Machine-learning estimates, not calculations

{"formula": "Pb (111) on LaGaO₃ (100) (orthorhombic perovskite type)", "xc": "surrogate r2SCAN+rVV10", "remark": "this method failed a lab check: a work of adhesion's change between two substrates", "work of separation [J/m²]": 0.59}
{"formula": "TaO₂ (110) on top of Cu (110)", "xc": "surrogate r2SCAN+rVV10", "work of separation [J/m²]": 1.29}